Y3SeF2 in Immm by ML-DFT (r2SCAN) => ρλ along the most favorable axis 14.9 ×10⁻¹⁶ Ω m²
orthorhombic ScHfNbAl in Cmmm, orthorhombic by ML-DFT (r2SCAN) => ρλ along the most favorable axis 12.7 ×10⁻¹⁶ Ω m²